1. Zr4RuNi3 (P4/mmm): ML-r2SCAN meta-GGA bulk over shear modulus 3.48
2. Rb<sub>4</sub>NaTl<sub>2</sub>CoO<sub>6</sub> (P-1): ML-r2SCAN meta-GGA bulk over shear modulus 2.30
3. Be2AlTaO6 (R3): ML-r2SCAN meta-GGA bulk over shear modulus 1.75
4. LaMgIr4 (F-43m): ML-r2SCAN meta-GGA bulk over shear modulus 4.07
5. La2O3 (Ia-3): ML-r2SCAN+U bulk over shear modulus 2.78
6. V3Al4Zn (R-3m): ML-r2SCAN meta-GGA bulk over shear modulus 1.45
7. Sr3Ta3Al14Si3Pd6 (P4/nmm): ML-r2SCAN meta-GGA bulk over shear modulus 1.79
8. Ti6N (P-31m): ML-r2SCAN meta-GGA bulk over shear modulus 1.89
9. YOsB<sub>2</sub> (Pnma): ML-r2SCAN meta-GGA bulk over shear modulus 1.59
10. LiSn<sub>4</sub>Mn<sub>6</sub>O<sub>15</sub> (Im-3m): ML-r2SCAN+U bulk over shear modulus 2.43
11. HfNiCu (I4mm): ML-r2SCAN meta-GGA bulk over shear modulus 2.63
12. Zr<sub>3</sub>VO<sub>5</sub>(OH)<sub>3</sub> (P2<sub>1</sub>/m): ML-r2SCAN+U bulk over shear modulus 2.05
13. Yb<sub>3</sub>AlC (Pm-3m): ML-r2SCAN meta-GGA bulk over shear modulus 1.35
14. Ca<sub>2</sub>InScTe (P2<sub>1</sub>/m): ML-r2SCAN+rVV10 bulk over shear modulus 1.88
15. Zr<sub>9</sub>Tc<sub>4</sub>Ni (P6<sub>3</sub>/mmc): ML-r2SCAN meta-GGA bulk over shear modulus 3.46
16. Y<sub>2</sub>ZnSi (P2<sub>1</sub>/m): ML-r2SCAN meta-GGA bulk over shear modulus 1.50
17. PrAs2Ge2 (I4/mmm): ML-r2SCAN meta-GGA bulk over shear modulus 2.64
18. Ta3Mo5 (Fm-3m): ML-r2SCAN meta-GGA bulk over shear modulus 2.44
19. Mg<sub>2</sub>Sc<sub>8</sub>GaS<sub>10</sub> (I4/mmm): ML-r2SCAN meta-GGA bulk over shear modulus 1.57
20. LiAu<sub>6</sub>Zn<sub>2</sub> (P4<sub>2</sub>/mnm): ML-r2SCAN meta-GGA bulk over shear modulus 5.34
21. Y<sub>4</sub>Mg<sub>2</sub>Ga<sub>6</sub>Ir<sub>7</sub>Pt (Ima2): ML-r2SCAN meta-GGA bulk over shear modulus 2.88
22. PtP<sub>2</sub>Se<sub>6</sub> (R3): ML-r2SCAN+rVV10 bulk over shear modulus 1.59
23. IrCu<sub>3</sub> (Pm-3m): ML-r2SCAN meta-GGA bulk over shear modulus 3.37
24. Mg<sub>3</sub>Zn<sub>2</sub>InNi<sub>5</sub> (P6<sub>3</sub>/mcm): ML-r2SCAN meta-GGA bulk over shear modulus 2.30
25. Sr<sub>2</sub>Au<sub>4</sub>ZnGa<sub>3</sub> (P-4m2): ML-r2SCAN meta-GGA bulk over shear modulus 4.03
26. Ni<sub>2</sub>AgGa (P4/mmm): ML-r2SCAN meta-GGA bulk over shear modulus 2.70
27. HfV<sub>6</sub>Ga<sub>6</sub> (F222): ML-r2SCAN meta-GGA bulk over shear modulus 1.48
28. Y8SiSe3S3 (R-3m): ML-r2SCAN meta-GGA bulk over shear modulus 1.63
29. Ba<sub>2</sub>AgCuBi<sub>2</sub> (P1): ML-r2SCAN+rVV10 bulk over shear modulus 1.70
30. Sc<sub>4</sub>NbN<sub>4</sub> (I4/m): ML-r2SCAN meta-GGA bulk over shear modulus 1.48
31. Ca6ZrNb3InAg5 (P-31c): ML-r2SCAN meta-GGA bulk over shear modulus 2.26
32. Ba2AlS4 (P21/m): ML-r2SCAN+rVV10 bulk over shear modulus 1.95